Predictions of a model fitted to DFT for possibly hypothetical materials (not simulated directly)

Formula & Method & Remark & Hole barrier from the first layer into the second [eV] \\
\hline
BaTiO$_3$–LaAlO$_3$ heterointerface on a (001) K$_{0.5}$Ag$_{0.5}$NbO$_3$ substrate & an ML model of a dielectric-dependent hybrid + spin-orbit coupling & this method failed a lab check & 0.17 \\
KNbO$_3$–Ba$_{0.5}$Pb$_{0.5}$Hf$_{0.75}$Ti$_{0.25}$O$_3$ heterointerface on a (001) CaZrO$_3$ substrate & an ML model of a dielectric-dependent hybrid + spin-orbit coupling & this method failed a lab check & -0.54 \\
KNbO3/SrZrO3 on PbSnO3(001) & an ML model of a dielectric-dependent hybrid + spin-orbit coupling & this method failed a lab check & 0.70 \\
β-(Al$_x$Ga$_{1-x}$)$_2$O$_3$ (x = 0.75)–β-AlGaO$_3$ heterointerface on a (001) β-Al$_{1.25}$Lu$_{0.5}$Ga$_{0.25}$O$_3$ substrate & an ML model of a dielectric-dependent hybrid + spin-orbit coupling & this method failed a lab check & -0.17 \\
β-Al$_{0.75}$In$_{0.5}$Ga$_{0.75}$O$_3$–β-(In$_x$Ga$_{1-x}$)$_2$O$_3$ (x = 0.25) heterointerface on a (001) β-Al$_{0.25}$In$_{0.25}$Ga$_{1.5}$O$_3$ substrate & an ML model of a dielectric-dependent hybrid + spin-orbit coupling & this method failed a lab check & -0.04 \\
β-Al$_{0.25}$In$_{0.25}$Ga$_{1.5}$O$_3$–β-(Al$_x$Ga$_{1-x}$)$_2$O$_3$ (x = 0.25) heterointerface on a ($\bar{2}$01) β-Al$_{1.25}$Ga$_{0.75}$O$_3$ substrate & an ML model of a dielectric-dependent hybrid + spin-orbit coupling & this method failed a lab check & 0.22 \\
Ba$_{0.5}$Pb$_{0.5}$Zr$_{0.25}$Hf$_{0.75}$O$_3$–PbHfO$_3$ heterointerface on a (001) BaSnO$_3$ substrate & an ML model of a dielectric-dependent hybrid + spin-orbit coupling & this method failed a lab check & -0.28 \\
Na$_x$Ag$_{1-x}$NbO$_3$ (x = 0.5)–Ba$_x$Sr$_{1-x}$TiO$_3$ (x = 0.5) heterointerface on a (001) KTaO$_3$ substrate & an ML model of a dielectric-dependent hybrid + spin-orbit coupling & this method failed a lab check & 0.29 \\
β-(In$_x$Ga$_{1-x}$)$_2$O$_3$ (x = 0.125)–β-(Al$_x$In$_{1-x}$)$_2$O$_3$ (x = 0.75) heterointerface on a (001) β-Al$_{0.75}$In$_{0.5}$Ga$_{0.75}$O$_3$ substrate & an ML model of a dielectric-dependent hybrid + spin-orbit coupling & this method failed a lab check & 0.31 \\
KNb$_x$Sb$_{1-x}$O$_3$ (x = 0.5)–SrSnO$_3$ heterointerface on a (001) AgNbO$_3$ substrate & an ML model of a dielectric-dependent hybrid + spin-orbit coupling & this method failed a lab check & 0.19 \\
β-Ga2O3/β-Al1.25Ga0.75O3 on β-In0.25Ga1.75O3(−201) & an ML model of a dielectric-dependent hybrid + spin-orbit coupling & this method failed a lab check & 0.25 \\
β-Al$_x$In$_{1-x}$GaO$_3$ (x = 0.75)–β-(Al$_x$Ga$_{1-x}$)$_2$O$_3$ (x = 0.625) heterointerface on a (010) β-Al$_{0.75}$Ga$_{1.25}$O$_3$ substrate & an ML model of a dielectric-dependent hybrid + spin-orbit coupling & this method failed a lab check & 0.11 \\
BiInO$_3$–PbHfO$_3$ heterointerface on a (001) CaTiO$_3$ substrate & an ML model of a dielectric-dependent hybrid + spin-orbit coupling & this method failed a lab check & 0.03 \\
YScO3/Sr0.5Pb0.5Zr0.5Ti0.5O3 heterostructure (substrate: BiAl0.25Sc0.75O3(001)) & an ML model of a dielectric-dependent hybrid + spin-orbit coupling & this method failed a lab check & -0.88 \\
KTaO3/K0.5Ag0.5Nb0.75Sb0.25O3 on K0.5Ag0.5Nb0.75Sb0.25O3(001) & an ML model of a dielectric-dependent hybrid + spin-orbit coupling & this method failed a lab check & -0.25 \\
AgNbO$_3$–LaGa$_x$Sc$_{1-x}$O$_3$ (x = 0.5) heterointerface on a (001) NaTa$_{0.75}$Nb$_{0.25}$O$_3$ substrate & an ML model of a dielectric-dependent hybrid + spin-orbit coupling & this method failed a lab check & 1.02 \\
NaNbO$_3$–SrTi$_x$Ge$_{1-x}$O$_3$ (x = 0.25) heterointerface on a (001) BaTiO$_3$ substrate & an ML model of a dielectric-dependent hybrid + spin-orbit coupling & this method failed a lab check & -0.14 \\
β-(Al$_x$Ga$_{1-x}$)$_2$O$_3$ (x = 0.625)–β-Al$_{0.5}$In$_{0.25}$Ga$_{1.25}$O$_3$ heterointerface on a (010) β-Al$_{0.5}$In$_{0.25}$Ga$_{1.25}$O$_3$ substrate & an ML model of a dielectric-dependent hybrid + spin-orbit coupling & this method failed a lab check & -0.16 \\
β-Al$_x$In$_{1-x}$GaO$_3$ (x = 0.75)–β-(Al$_x$Ga$_{1-x}$)$_2$O$_3$ (x = 0.75) heterointerface on a (010) β-Ga$_2$O$_3$ substrate & an ML model of a dielectric-dependent hybrid + spin-orbit coupling & this method failed a lab check & 0.15 \\
β-Al$_{0.25}$In$_{0.25}$Ga$_{1.5}$O$_3$–β-Al$_{1.25}$In$_{0.5}$Ga$_{0.25}$O$_3$ heterointerface on a (010) β-Al$_{0.75}$In$_{0.5}$Ga$_{0.75}$O$_3$ substrate & an ML model of a dielectric-dependent hybrid + spin-orbit coupling & this method failed a lab check & 0.19 \\
β-Al$_{0.75}$In$_{0.5}$Ga$_{0.75}$O$_3$–β-(In$_x$Ga$_{1-x}$)$_2$O$_3$ (x = 0.25) heterointerface on a ($\bar{2}$01) β-Al$_{0.25}$Ga$_{1.75}$O$_3$ substrate & an ML model of a dielectric-dependent hybrid + spin-orbit coupling & this method failed a lab check & -0.04 \\
β-Al$_{1.25}$In$_{0.25}$Ga$_{0.5}$O$_3$–β-(Al$_x$Ga$_{1-x}$)$_2$O$_3$ (x = 0.375) heterointerface on a ($\bar{2}$01) β-Al$_{1.5}$Ga$_{0.5}$O$_3$ substrate & an ML model of a dielectric-dependent hybrid + spin-orbit coupling & this method failed a lab check & 0.09 \\
BaTiO$_3$–SrHf$_x$Sn$_{1-x}$O$_3$ (x = 0.25) heterointerface on a (001) AgNbO$_3$ substrate & an ML model of a dielectric-dependent hybrid + spin-orbit coupling & this method failed a lab check & 1.03 \\
β-Al0.75In0.25GaO3/β-Al1.5In0.25Ga0.25O3 on β-Al0.75In0.25GaO3(001) & an ML model of a dielectric-dependent hybrid + spin-orbit coupling & this method failed a lab check & 0.27 \\
β-Al1.25In0.5Ga0.25O3/β-Al0.75In0.25GaO3 on β-Al1.25In0.25Ga0.5O3(−201) & an ML model of a dielectric-dependent hybrid + spin-orbit coupling & this method failed a lab check & 0.07 \\
NaSbO$_3$–CaZrO$_3$ heterointerface on a (001) LSAT substrate & an ML model of a dielectric-dependent hybrid + spin-orbit coupling & this method failed a lab check & -0.62 \\
CaSnO$_3$–K$_{0.5}$Ag$_{0.5}$Ta$_{0.75}$Sb$_{0.25}$O$_3$ heterointerface on a (001) PbHfO$_3$ substrate & an ML model of a dielectric-dependent hybrid + spin-orbit coupling & this method failed a lab check & -0.62 \\
β-Al$_{1.25}$In$_{0.25}$Ga$_{0.5}$O$_3$–β-(Al$_x$Ga$_{1-x}$)$_2$O$_3$ (x = 0.625) heterointerface on a (001) β-Ga$_2$O$_3$ substrate & an ML model of a dielectric-dependent hybrid + spin-orbit coupling & this method failed a lab check & -0.01 \\
NaTaO$_3$–KTa$_x$Sb$_{1-x}$O$_3$ (x = 0.25) heterointerface on a (001) SrTiO$_3$ substrate & an ML model of a dielectric-dependent hybrid + spin-orbit coupling & this method failed a lab check & 0.23 \\
SrSnO$_3$–LaIn$_x$Y$_{1-x}$O$_3$ (x = 0.25) heterointerface on a (001) CaZrO$_3$ substrate & an ML model of a dielectric-dependent hybrid + spin-orbit coupling & this method failed a lab check & -0.78 \\
β-Al0.75In0.5Ga0.75O3/β-Al0.25In0.25Ga1.5O3 on β-Al0.25Ga1.75O3(−201) & an ML model of a dielectric-dependent hybrid + spin-orbit coupling & this method failed a lab check & 0.18 \\
PbSnO3/BaZr0.75Hf0.25O3 on PrScO3(001) & an ML model of a dielectric-dependent hybrid + spin-orbit coupling & this method failed a lab check & 0.89 \\